Properties predicted by machine learning for materials that may not exist.

formula  symmetry  case  theory  migration energy ΔEm [eV]
C₄Zn  P2₁/c, monoclinic  Zn hopping between interstitial positions, ion charge: 2, path: the easiest  ML-r2SCAN on a learned potential's paths  0.6